Task: estimate the ML-r²SCAN+rVV10 and r²SCAN result for Cd3BeSe4 (space group I-42m, #121).
Answer: average longitudinal optical (LO) phonon energy 27 meV

Q: What does ML-r²SCAN+rVV10 give for Ti4Au2CN (space group P-3m1, #164)?
A: The DOS at EF is 0.58 per eV per atom.